Estimated by a model fitted to DFT

ML-predicted r²SCAN+rVV10 gives Fm-3m Rh2P(110) on Im-3m Cr(110) a work of separation of 4.22 J/m².

ML-predicted r²SCAN+rVV10 gives a film of tetragonal HfH2(101) on cubic NaCl(100) (remark: this method failed a lab check: work of separation) a work of separation of 0.31 J/m².